ML-r²SCAN predicts that Pt5CuIn4 (P-3m1) has a modulus of elasticity in shear of 40.7 GPa.